Estimated by a model fitted to DFT

Crystal  Functional  Remark  Ideal work of separation [J/m2]
hexagonal NbSe₂(0001)/tetragonal TaAs(101)  estimated r2SCAN+rVV10  -  0.8
P213 CoSi(111) on F-43m GaN(111)A  estimated r2SCAN+rVV10  this method failed a lab check: work of separation  4.2
orthorhombic IrGe(011)/trigonal Ag₂F(10-10)  estimated r2SCAN+rVV10  -  2.1
P-62m Pd2Ge(11-21) on P-31m PbSb2O6(10-11)  estimated r2SCAN+rVV10  this method failed a lab check: work of separation  1.4
cubic SrMg(110)/fcc Ag(110)  estimated r2SCAN+rVV10  -  1.9
ZrSi2-type HfGe₂(010)/orthorhombic Sr₂Sn(001)  estimated r2SCAN+rVV10  this method failed a lab check: work of separation  1.5
rhombohedral As(0001)/scheelite CaWO₄(101)  estimated r2SCAN+rVV10  this method failed a lab check: work of separation  0.3
hexagonal Nb₃Se₄(10-10)/tetragonal TiAl₃(101)  estimated r2SCAN+rVV10  -  1.8
Pm-3m NbIr3(110) on P-43m Cu3NbSe4(110)  estimated r2SCAN+rVV10  this method failed a lab check: work of separation  2.3
P-3m1 Ag2F(01-11) on I-42m Ag2ZnSnS4(001)  estimated r2SCAN+rVV10  this method failed a lab check: work of separation  0.7
hexagonal NbAu₂(11-20)/tetragonal Ca₄As₂O(101)  estimated r2SCAN+rVV10  this method failed a lab check: work of separation  1.8
P4/mmm NbIr(100) on Pnnm FeSe2(101)  estimated r2SCAN+rVV10  this method failed a lab check: work of separation  2.8